These calculated values have been blurred a little, so none is exact

{"formula": "Hf0.5Zr0.5O2 in hafnia's polar orthorhombic form, with Hf and Zr in alternate (001) planes", "case": "W_Hf substitutional defect immediately neighbouring a vacant Hf site", "xc": "approximate HSE06", "remark": "W_Hf–v_Hf(-4) may not be converged; W_Hf–v_Hf(-5) may not be converged; W_Hf–v_Hf can rearrange into a lower defect; a level of W_Hf–v_Hf may be missing", "ε(-4/-5) referenced to the valence band edge [eV]": 5.24}